Estimates from a network trained on simulations for materials that may not exist.

Formula  Symmetry  System  Theory  Remark  Result
Rh4Pt  No. 87  -  ML-r2SCAN meta-GGA  -  shear modulus 152 GPa
amorphous 56.4SiO2–22.7La2O3–20.9TiO2 (mol%)  -  -  an ML model of a learned potential  -  density 4.22 g/cm³
MgS  F-43m  Y on Mg's site  ML-HSE06 hybrid DFT  further charges may be stable  transition level above valence band (+1/0) 4.03 eV
BeMoSi2N4Cl2(010)  No. 7  -  ML-r2SCAN meta-GGA  -  ionization energy 5.56 eV
Ba2Mg4AlPPd3  P3m1  neutral Ba vacancy, Ba-rich  ML-r2SCAN meta-GGA  -  defect formation energy 2.62 eV
cubic Cs2PtCl6 (100) on top of tetragonal Ba2HfS4 (110)  -  -  ML-r2SCAN+rVV10 with HSE06 band edges  -  valence offset (film less substrate) -1.00 eV
Er2CS2  No. 164  -  ML-r2SCAN meta-GGA  4f levels left out  estimated band gap 0.23 eV
Ta2Nb3Ni5Pd5  No. 121  -  ML-r2SCAN meta-GGA  -  shear modulus 76 GPa
Ba2Mg4TiAu6  No. 63  -  ML-r2SCAN meta-GGA  without LO-TO splitting  top optical phonon 266 cm-1
6H-SiC (000-1)–YCu2 interface  -  -  ML-r2SCAN meta-GGA  -  interface energy 1.19 J/m²
TlNiBiSe3  P212121  Tl on Ni's site  ML-r2SCAN with HSE06 band edges  further charges may be stable  transition level above valence band (+1/0) 0.71 eV
AgSbTeO6  P-31c  N on O's site  ML-DD-RSH-CAM  further charges may be stable  transition level above valence band (0/-1) 2.33 eV
BiAlSe3  No. 160  -  ML-r2SCAN meta-GGA  -  electronic permittivity 10.0
CaZn2BeTe4  No. 82  -  ML-r2SCAN+rVV10  -  bulk modulus 44.6 GPa
Au (100)–1L-PtTe2 interface  -  -  ML-r2SCAN+rVV10  -  unrelaxed work of separation 1.06 J/m²
Bi(NO3)3  No. 14  -  ML-r2SCAN+rVV10  -  mean electron mass 3.8 m_e
Pm-3m TmIn3(110) on I-42d ZnGeAs2(100)  -  -  ML-r2SCAN+rVV10 with HSE06 band edges  this method failed a lab check; 4f levels left out  electron barrier 0.59 eV
AlN (10-10)–CoGa interface  -  -  ML-r2SCAN meta-GGA  -  interface energy 1.95 J/m²
LaAlNi10As3  P4mm  (110) surface  ML-r2SCAN meta-GGA  -  work function 3.98 eV
amorphous 84.4SiO2–9.8Ta2O5–5.8Y2O3 (mol%)  -  -  ML-r2SCAN meta-GGA  a learned potential made the glass  estimated gap with tail states 4.14 eV
amorphous 67ZrO2–11.7Nb2O5–16.8SrO–4.5HfO2 (mol%)  -  -  ML-r2SCAN+rVV10  a learned potential made the glass  density 5.31 g/cm³
La2Rh4Ge3Pd  No. 115  -  ML-r2SCAN meta-GGA  -  plasma frequency 3.16 eV
In0.3125Al0.6875As/ZnSe0.6875Te0.3125 on GaAs(110)  -  -  ML-HSE06 with spin–orbit coupling  this method failed a lab check  electron barrier from the first layer into the second 0.04 eV
ZnNiCr4S8(110)  No. 216  -  ML-r2SCAN meta-GGA  -  ionization energy 5.55 eV
In0.5625Ga0.4375As/ZnS0.3125Te0.6875 on InP(001)  -  -  ML-HSE06 with spin–orbit coupling  this method failed a lab check  hole barrier from the first layer into the second 0.23 eV
amorphous Sb41Se33Te26  -  -  ML-r2SCAN+rVV10  a learned potential made the glass  density 5.52 g/cm³
Ta2NbRe(111)  No. 225  -  ML-r2SCAN meta-GGA  -  work function 3.73 eV
Pd in the Ru matrix (T = 700 K)  -  -  ML-r2SCAN meta-GGA  -  free energy of segregation to grain boundaries -0.38 eV
ZnNd2O4  C2/m  -  ML-r2SCAN and r2SCAN+rVV10  -  electronic permittivity 4.05
Mn(SCN)2  No. 12  -  ML-r2SCAN, quasi-harmonic to first order  -  mean linear thermal expansion at 300 K by r2SCAN 21.0 10⁻⁶/K
In  No. 139  single manganese impurity atom  ML-r2SCAN meta-GGA  -  heat of solution from its element 0.41 eV
film of orthorhombic YGe3 (010) on monoclinic Gd3BiO3 (100)  -  -  ML-r2SCAN+rVV10 with HSE06 band edges  this method failed a lab check; 4f levels left out  electron barrier 0.89 eV